Properties predicted by machine learning for known or invented materials (not first-principles results)

Cr and N on each other's sites in Cr3N2 (C2/m) (charge: 0) was studied in ML-r2SCAN meta-GGA, where its E_f (close antisite pair) equals 7.23 eV. the (-111) LuSnO₄ surface (P-1, no. 2) was studied in ML-r2SCAN meta-GGA, where its ionization potential equals 6.32 eV. TcO(PO₄) (P4/n, no. 85) was studied in ML-HSE06 hybrid DFT, where its estimated electronic band gap equals 2.33 eV. the (11-20) Nb₂In₂N surface (P6₃/mmc, no. 194) was studied in ML-r2SCAN meta-GGA, where its E_surf equals 1.42 J/m^2. Within ML-HSE06 hybrid DFT, BaNb₂V₂O₁₁ (R-3m, no. 166) is found to have a high-frequency dielectric constant ε∞ of 4.14. W₁₈.₈Sc₅.₆Hf₃.₆O₇₂ glass was studied in ML-r2SCAN+rVV10 (remark: a learned potential made the glass), where its Young's modulus equals 49.1 GPa. Within ML-r2SCAN meta-GGA, Sc₂Ti₇Mn₂V₂ (P4/mmm, no. 123) is found to have a formation energy per atom of 0.03 eV atom⁻¹. Within ML-r2SCAN meta-GGA, Sr₂Pt₁₂P₇ (P-6, no. 174) is found to have a K0 of 164 GPa. Ag vacancy hopping in Ag₂ZnSiS₄ (Pmn2₁, no. 31) (ion charge: 1, path: the easiest) was studied in ML-r2SCAN on a learned potential's paths, where its barrier height for migration equals 0.49 eV. Within ML-HSE06 with spin–orbit coupling, the junction between Al₀.₁₈₇₅In₀.₈₁₂₅P and In₀.₁₂₅Al₀.₈₇₅As₀.₆₈₇₅Sb₀.₃₁₂₅ (substrate: InP(001)) (remark: this method failed a lab check) is found to have a ΔEv (first layer relative to the second layer) of -0.43 eV. Within ML-r2SCAN+rVV10, the fcc Pt(111)/hexagonal BaAgP(10-10) interface, coincidence cell 2 (remark: this method failed a lab check) is found to have an ideal work of separation (W_sep) of 2.13 J/m^2. Within ML-r2SCAN meta-GGA, MoTa on an a-Al₂O₃ substrate (remark: a learned potential made the glass) is found to have an ideal work of separation with unrelaxed surfaces of 2.65 J/m^2.